# A fitted model's guesses for real and hypothetical materials (not calculations)

When Ca2FeAsO6 (P21/m) is calculated with ML-HSE, the electronic permittivity is 4.5.
We ran ML-r2SCAN and r2SCAN+rVV10 on CuAlTe2 (Pna21) and found that its electronic permittivity is 9.
We ran ML-r²SCAN on CsY2CuS4 (Cmcm) and found that its electronic permittivity is 5.8.
When YCdF5 (C2/c) is calculated with ML-HSE, the electronic permittivity is 2.2.
When Li2TaSbO6 (R3) is calculated with ML-HSE, the electronic permittivity is 4.0.
We ran ML-r2SCAN+rVV10 and PBEsol on Rb2BaUSe4 (P2/m) and found that its electronic permittivity is 5.7.
We ran ML-HSE on Ba2Cd4HgTe4S3 (P-1) and found that its electronic permittivity is 6.5.
We ran ML-r²SCAN on (SOF3)(BF4) (R3m) and found that its electronic permittivity by r2SCAN is 1.9.